triclinic Nb7SbPb4O24(101) (No. 2) was studied in ML-r²SCAN, where its estimated gap at face equals 2.3 eV.
Within ML-r²SCAN, cubic Y2MgO4(111) (No. 227) is found to have an estimated gap at face of 2.3 eV.
rhombohedral ZnZr4As6O24(0001) (No. 148) was studied in ML-r²SCAN, where its estimated gap at face equals 4.5 eV.
Within ML-r²SCAN, trigonal In3Cd3SbGe2O14(10-10) (No. 150) is found to have an estimated gap at face of 1.2 eV.